formula, method, remark, ideal work of separation [J m-2]
bilayer Ca2CuO2Cl2, ML-r2SCAN+rVV10, this method failed a lab check, 0.308
2L-Ta2AgTe4, ML-r2SCAN+rVV10, this method failed a lab check, 0.422
bilayer Cu2Te5 (space group 15), ML-r2SCAN+rVV10, this method failed a lab check, 0.440
2L-TaNi2Se3, ML-r2SCAN+rVV10, this method failed a lab check, 0.343